Surrogate-model predictions

When Se hopping between interstitial positions in tetragonal ZrO₂ in No. 137 (neutral charge state) is calculated with estimated DFT (r2SCAN), the migration barrier is 1.04 eV.
When migration of the P_Ge–Va_Ge pair in Ge (1+ charge state) is calculated with surrogate hybrid DFT (HSE06), the migration barrier is 1.51 eV.
We ran ML-estimated DFT (r2SCAN) on Se hopping between interstitial positions in bixbyite Sc₂O₃ in No. 206 (2+ charge state) and found that its migration barrier is 1.66 eV.
When migration of the Be_B–Va_B pair in zinc-blende BAs in No. 216 (4- charge state) is calculated with ML-predicted hybrid DFT (HSE06), the migration barrier is 3.54 eV.
We ran ML-estimated DFT (r2SCAN) on N migration by the interstitial mechanism in Al2O3 in C2/m (θ-phase, charge +3) and found that its migration barrier is 1.74 eV.
When Co migration by the vacancy mechanism in NiSi in Pnma (orthorhombic, on Si's site, paired with a vacancy of Si) is calculated with ML-DFT (r2SCAN), the migration barrier is 1.74 eV.
We ran ML-DFT (r2SCAN) on Br migration by the vacancy mechanism in Ga2O3 in C2/m (β-phase, on O's site, paired with a vacancy of O, charge +3) and found that its migration barrier is 2.1 eV.
We ran estimated DFT (r2SCAN) on Cd migration by the interstitial mechanism in La2O3 in P-3m1 (hexagonal, charge +2) and found that its migration barrier is 0.74 eV.
We ran estimated DFT (r2SCAN) on migration of the Ba_Al–Va_Al pair in Al and found that its migration barrier is 1.65 eV.
We ran ML-predicted DFT (r2SCAN) on Ta migration by the interstitial mechanism in Y3Al5O12 in Ia-3d (garnet, charge +3) and found that its migration barrier is 1.49 eV.
When Zr hopping between interstitial positions in Si (4+ charge state) is calculated with surrogate hybrid DFT (HSE06), the migration barrier is 1.76 eV.
When migration of the Te_O–Va_O pair in bixbyite In₂O₃ in No. 206 (2+ charge state) is calculated with ML-predicted DFT (r2SCAN), the migration barrier is 2.61 eV.
When N hopping between interstitial positions in rhombohedral YOF in No. 166 (1+ charge state) is calculated with estimated DFT (r2SCAN), the migration barrier is 1.47 eV.
When Au migration by the interstitial mechanism in CdTe in F-43m (zinc-blende, charge +1) is calculated with estimated hybrid DFT (HSE06), the migration barrier is 0.53 eV.
When Au migration by the interstitial mechanism in BeO in P63mc (wurtzite, charge +1) is calculated with surrogate hybrid DFT (HSE06), the migration barrier is 0.72 eV.
When B hopping between interstitial positions in zircon-type HfSiO₄ in No. 141 (1+ charge state) is calculated with ML-DFT (r2SCAN), the migration barrier is 0.86 eV.
We ran surrogate hybrid DFT (HSE06) on migration of the Mg_Si–Va_Si pair in 4H-SiC in No. 186 (4- charge state) and found that its migration barrier is 3.56 eV.
When Si hopping between interstitial positions in bixbyite Y₂O₃ in No. 206 (2+ charge state) is calculated with ML-hybrid DFT (HSE06), the migration barrier is 1.59 eV.
We ran ML-estimated DFT (r2SCAN) on migration of the Zr_Au–Va_Au pair in Au and found that its migration barrier is 1.02 eV.
When Cr hopping between interstitial positions in α-quartz GeO₂ in No. 152 (1+ charge state) is calculated with ML-predicted hybrid DFT (HSE06), the migration barrier is 0.3 eV.
We ran ML-estimated DFT (r2SCAN) on Ta hopping between interstitial positions in AlN (1+ charge state) and found that its migration barrier is 1.71 eV.
We ran ML-hybrid DFT (HSE06) on migration of the Ni_Ca–Va_Ca pair in fluorite-type CaF₂ in No. 225 (2- charge state) and found that its migration barrier is 1.78 eV.
We ran estimated DFT (r2SCAN) on Mn migration by the vacancy mechanism in CoSi2 in Fm-3m (fluorite-type, on Si's site, paired with a vacancy of Si) and found that its migration barrier is 1.87 eV.
When Ga hopping between interstitial positions in zircon-type ZrSiO₄ in No. 141 (1+ charge state) is calculated with estimated DFT (r2SCAN), the migration barrier is 0.23 eV.